ML-r2SCAN+rVV10 predicts that potassium tetrachlorostannate(II) (space group Cc, No. 9) (remark: without LO-TO splitting) has a highest zone-center phonon of 250 cm-1.
ML-r²SCAN predicts that CaZnNbO₄F (space group C2/c, No. 15) has an electron effective mass of 1.54 m_e.
ML-r²SCAN gives Hf₃NbAlGe₇ (space group I4/mcm, No. 140) a formation energy of -0.42 eV/atom.
ML-HSE06 gives amorphous Ga74Al15Sr11 oxynitride with 7% N (remark: a learned potential made the glass) a predicted gap with tail states of 3.91 eV.
ML-r²SCAN gives the (0001) facet of Li₃LaAs₂ (space group P3̄m1, No. 164) an ionization potential of 3.36 eV.
ML-r²SCAN predicts that GaInTe₂ (space group P6̄m2, No. 187) has an electronic permittivity by r2SCAN of 8.5.
ML-r²SCAN gives Rb₂KBiF₆ (space group P2₁/c, No. 14) an electron effective mass of 2.20 m_e.
ML-r²SCAN predicts that an amorphous SiO₂/HfO₂ stack with an oxide layer whose cations are 75% radium and 25% carbon (remark: a learned potential made the glass; this method failed a lab check; the HfO2 is largely crystalline) has a threshold shift of -1.201 V.
ML-r2SCAN+rVV10 gives amorphous Ge44Sb17Te26Se13 (remark: a learned potential made the glass) a formation energy of 0.04 eV/atom.
ML-r²SCAN predicts that a TaCr₂/zinc sulfide (110) Schottky junction has an interface energy of 1.01 J/m².
ML-HSE06 predicts that the (0001) surface of Li2N2 (space group P-3c1) (from the bulk band edges) has an ionization potential of 2.85 eV.
ML-r2SCAN on a learned potential's paths predicts that Mo migration by the vacancy mechanism in Mo2O (space group P-3m1) (path: the easiest) has a migration barrier of 1.73 eV.
ML-r2SCAN with HSE06 band edges predicts that a Sc₃In/O-terminated diamond(110) Schottky junction (remark: this method failed a lab check) has an electron barrier of 3.40 eV.
ML-HSE06 + SOC predicts that the junction between AlAsSb (Sb content 31.25%) and In₀.₁₂₅Al₀.₈₁₂₅Ga₀.₀₆₂₅P on GaAs(001) (remark: this method failed a lab check) has a hole barrier from the first layer into the second of 0.91 eV.
ML-r2SCAN+rVV10 predicts that lithium hexafluorozirconate (101̄0) (P3̄1m)/cadmium silicon arsenide (110) (I4̄2d) (remark: this method failed a lab check) has a work of separation of 0.25 J/m².
ML-r²SCAN gives amorphous Si59Ta22P12Ba7 oxide (remark: a learned potential made the glass) a static dielectric constant of 6.67.